Estimated by a model fitted to DFT

| crystal | symmetry | case | theory | remark | result |
|---|---|---|---|---|---|
| zinc-blende GaAs | F-43m | Hf_Ga-Se_As complex | ML-predicted HSE06 | - | binding energy (positive if they attract) (between neutral defects) 0.14 eV |
| HfZrO4 | Pc | Li occupying one Zr site directly beside Ga substituting for Zr, an ordered alloy | ML-predicted HSE06 | - | energy gain upon Ga_Zr(-1) + Li_Zr(0) → Ga_Zr–Li_Zr(-1) 0.91 eV |
| 4H-SiC | - | O on the Si site next to Ti replacing a Si atom | surrogate HSE06 | - | neutral-state association energy 0.69 eV |
| zinc-blende SiGe | - | F at an interstitial site next to interstitial Mn, an ordered alloy | surrogate HSE06 | shallow levels aren't counted | E(+1/0) − E_VBM 0.5 eV |
| diamond cubic Si | Fd-3m | Cu_i-Fe_i pair | ML-estimated HSE06 | shallow levels aren't counted | ε(+1/0) referenced to the valence band edge 0.92 eV |
| hexagonal La2O3 | P-3m1 | C_i interstitial next to interstitial oxygen | ML-predicted HSE06 | - | energy released by the reaction C_i(+4) + O_i(-2) → C_i–O_i(+2) 2.04 eV |
| bixbyite In2O3 | Ia-3 | complex of Be at an In site and Zr substituting for In | surrogate HSE06 | - | binding energy (positive if they attract) (Be_In(-1) + Zr_In(+1) → Be_In–Zr_In(0)) 0.52 eV |
| ZrO2 | - | interstitially diffusing Si [+2], tetragonal | ML-estimated HSE06 | - | migration enthalpy 1.76 eV |
| monoclinic HfO2 | - | vacancy of O next to interstitial Cu | ML-HSE06 | - | energy lowering upon pairing, v_O(0) + Cu_i(0) → v_O–Cu_i(0) 1.71 eV |
| GaP | F-43m | Si_int, q = +2, zinc-blende | ML-estimated HSE06 | - | migration enthalpy 1.25 eV |
| bixbyite Y2O3 | - | Ti substituting for Y adjacent to Ti substituting for Y | ML-predicted HSE06 | - | energy lowering upon pairing, Ti_Y(-1) + Ti_Y(-1) → Ti_Y–Ti_Y(-2) 0.12 eV |
| wurtzite GaN | - | Mg_Ga-Te_N complex | surrogate HSE06 | - | pair binding energy at total charge +2 1.68 eV |
| diamond-cubic Ge | Fd-3m | nearest-neighbour configuration of the Be interstitial and one H atom in an interstitial position | estimated HSE06 | - | binding energy of the neutral pair 1.67 eV |
| InGaZnO4 | P2/m | extra, interstitial H atom beside Li in place of one In atom, an ordered alloy | surrogate HSE06 | - | equilibrium binding energy at the conduction band's bottom 1.55 eV |
| β-Si3N4 | - | substitutional S on the N site and the O-on-N substitution on neighbouring sites | surrogate HSE06 | shallow levels aren't counted | thermodynamic charge transition level (0/-2) from the valence band 4.53 eV |
| anatase (TiO2) | - | complex of calcium at a titanium site and an extra, interstitial fluorine atom | ML-HSE06 | - | association energy for Ca_Ti(0) + F_i(-1) → Ca_Ti–F_i(-1) 1.18 eV |
| hafnon, HfSiO4 | - | Sn at a Hf site beside Mg substituting for Hf | surrogate HSE06 | - | E_B (neutral) 0.12 eV |
| C | Fd-3m | Au_C-Ni_i complex | ML-predicted HSE06 | shallow levels aren't counted | transition level for -1/-2 relative to the VBM 4.26 eV |
| rutile GeO2 | - | interstitial Co atoms with charge +2 | ML-HSE06 | - | migration barrier 0.47 eV |
| alpha-quartz SiO2 | - | nearest-neighbor pair of a Ca atom occupying a Si site and a Be_Si substitution | surrogate HSE06 | - | binding energy (attraction positive) for Be_Si(0) + Ca_Si(+1) → Be_Si–Ca_Si(+1) 3.21 eV |
| wurtzite ZnO | P63mc | Ga_O substitution paired with substitutional Re on the Zn sublattice | ML-HSE06 | shallow levels aren't counted | CBM-referenced depth of ε(+1/0) 0.12 eV |
| orthorhombic Si2N2O | - | interstitial B atom in charge state +1 | ML-predicted r2SCAN | - | diffusion barrier 1.36 eV |
| β-Ga2O3 | C2/m | Be interstitial directly beside an interstitial Ga atom | ML-estimated HSE06 | - | binding energy in the neutral charge state 0.72 eV |
| α-Al2O3 | R-3c | Ba_Al-La_Al pair | ML-HSE06 | - | binding energy at E_F = mid-gap 0.4 eV |